Surrogate-model predictions

Calculations on Im-3m Ta(110) on R-3c TeO3(01-12) with ML-predicted r²SCAN+rVV10 (remark: this method failed a lab check: work of separation) yield a work of separation of 8.5 J/m².
Calculations on TaN(100) [Fm-3m] on NbP(103) [I41md] with ML-predicted r²SCAN+rVV10 yield a work of separation of 2.6 J/m².